Estimates, from a fitted model

For each compound: ML-estimated unit-cell parameter a [Å]; ML-estimated formation energy [eV per atom]; ML-estimated volume per atom [Å³]; ML-estimated total thermal conductivity [W/m·K]; ML-estimated incompressibility [GPa]
Ca2Mg2Ta3O10 (I4/mmm, #139) 5.158, -3.12, 11.71, 2.36, 159
Ce0.98Bi0.02Co1.83As2 (I4/mmm, #139) 4.040, -0.79, 16.81, 4.50, 90
Ge2Rh (I4/mcm, #140) 5.778, -0.41, 15.75, 16.5, 153
SbSe24I3 (R3m, #160) 12.04, 0.02, 30.4, 0.62, 15.3
Ca3InO (Pm-3m, #221) 4.847, -1.58, 23.2, 8.9, 56
IrPd (P4/mmm, #123) 3.047, 0.07, 14.24, 105, 266
YRh2Pb (I4/mmm, #139) 5.643, -0.66, 18.42, 37.5, 133
copper(II) hexafluorozirconate (Fm-3m, #225) 7.31, -3.20, 15.40, 2.45, 26.7
Pt0.9Fe0.1Se2 (P-3m1, #164) 3.769, -0.36, 20.4, 3.14, 52
NaMg4(BN2)3 (Im-3m, #229) 6.84, -1.01, 11.56, 5.2, 97
Ni0.96Zn0.04O (Fm-3m, #225) 4.342, -1.26, 9.13, 18.7, 192
MnGe3 (Pm-3m, #221) 4.932, -0.02, 16.23, 11.8, 87
Sr3CaRhO6 (R-3c, #167) 10.35, -2.64, 14.04, 2.24, 117
TiMoAlC (P63/mmc, #194) 3.003, -0.54, 13.22, 32.7, 178
Ca4NaB3N6 (Im-3m, #229) 7.37, -1.24, 13.51, 4.05, 88
Y2Lu2Pb (P4/mbm, #127) 6.083, -0.42, 29.0, 11.8, 54
Zr0.2Hf0.8NiSn (F-43m, #216) 6.174, -0.71, 18.73, 6.4, 130
PrGe4Ru4 (I41/acd, #142) 8.57, -0.52, 16.63, 7.6, 160
Fe3Si0.78P0.22 (Fm-3m, #225) 7.53, -0.27, 11.52, 9.1, 164
Hf5Ir3C (P63/mcm) 8.97, -0.95, 16.72, 7.4, 213
Ce4RhMn (F-43m) 12.57, -0.35, 26.3, 0.99, 41.7
YCu3S4 (P-43m, #215) 5.295, -0.90, 18.55, 5.8, 78
KCoBr3C6N6 (P312, #149) 9.28, 0.07, 21.4, 1.61, 12.5
AgSn0.39Bi0.61Se2 (Fm-3m, #225) 5.959, -0.30, 25.0, 0.358, 52